Properties predicted by machine learning (not simulated directly)

According to ML-HSE06, Sr3Si2PbN2O13 (C2/c) has an estimated bandgap energy of 4.7 eV.